Estimated by a model fitted to DFT

crystal & space group & case & method & result \\
\hline
α-Al2O3 & R-3c & nearest-neighbour configuration of a single P atom replacing O and the C interstitial & ML-predicted HSE06 & energy lowering upon pairing, P_O(-1) + C_i(+1) → P_O–C_i(0) 2.43 eV \\
monoclinic HfO2 & P21/c & Ni on Hf's site next to a vacancy of O & ML-predicted HSE06 & pair binding energy at total charge +2 0.9 eV \\